{"formula": "barium monoselenide (BaSe)", "sg": "No. 39", "xc": "ML-DD-r2SCANH with spin-orbit coupling", "estimated band gap Eg [eV]": 3.1}
{"formula": "CeMnZr3N6(121)", "sg": "No. 11", "xc": "ML-r2SCAN", "E_surf [J/m2]": 1.4}
{"formula": "BaCl2·2H2O", "sg": "No. 14", "xc": "ML-HSE06+D3", "estimated band gap Eg [eV]": 6.8}
{"formula": "La3RhSb", "sg": "Pnma", "case": "(001) surface", "xc": "ML-r2SCAN", "ΔE_N* (r2SCAN) [eV]": -2.3}
{"formula": "Pt3Sn (111)–GeS monolayer interface", "xc": "ML-r2SCAN+rVV10", "unrelaxed interfacial cleavage energy [J/m2]": 1.7}
{"formula": "amorphous SiBON (23.4 at.% Si, 13.2 at.% B, 57.1 at.% O and 6.3 at.% N)", "xc": "ML-r2SCAN", "remark": "a learned potential made the glass", "εs": 3.9}
{"formula": "Fm-3m CdF2 (110) covered by Fm-3m AgCl (100)", "xc": "ML-r2SCAN+rVV10 with HSE06 band edges", "valence band step from CdF2 to AgCl [eV]": 3.1}
{"formula": "Ni7Pd5", "sg": "No. 3", "case": "neutral Pd monovacancy, in the palladium-rich limit", "xc": "ML-r2SCAN", "defect formation enthalpy ΔHf [eV]": 1.3}
{"formula": "Ba6Si2Ni6P", "sg": "No. 119", "xc": "ML-r2SCAN", "electron-phonon resistivity at 300 K [μΩ·cm]": 105}
{"formula": "a-Nd0.6Sr0.4O1.3 in contact with 4H-SiC", "xc": "ML-r2SCAN with hybrid band edges", "remark": "a learned potential made the glass; this method failed a lab check; 4f levels left out", "conduction band step from 4H-SiC to Nd0.6Sr0.4O1.3 [eV]": -0.5}
{"formula": "C13H17Br2SbO", "sg": "No. 4", "xc": "ML-r2SCAN+rVV10", "average electron effective mass [m₀]": 5}
{"formula": "Ba3Cr2NbO9", "sg": "Ama2", "xc": "ML-r2SCAN+U", "estimated band gap Eg [eV]": 0.2}